Surrogate-model predictions

Formula, Method, Remark, Work of separation [J m-2]
cubic SrZrO3(100) covered by cubic TaIr3(100), ML-predicted r2SCAN+rVV10, this method failed a lab check: work of separation, 2.17
antifluorite Na2Te(110) covered by hexagonal WN(0001), ML-predicted r2SCAN+rVV10, this method failed a lab check: work of separation, 1.26